Approximate values from a learned model for known or invented materials.

- Nb₃Ga₄FeRu₅ (space group I4/mmm): ML-r2SCAN meta-GGA incompressibility K 226 GPa
- Ca₂Mg₆Zn (space group C2/m): ML-r2SCAN meta-GGA transverse sound velocity 2.72 km s⁻¹
- HfPt₅In (space group P4/mmm): ML-r2SCAN meta-GGA square root of the mean-square Fermi velocity 5.93 ×10⁵ m/s
- Ti₂BiSb₃O₁₀ (space group C222₁), at a temperature of 300 K: ML-r2SCAN meta-GGA median group velocity vg of the heat carriers 2.09 km s⁻¹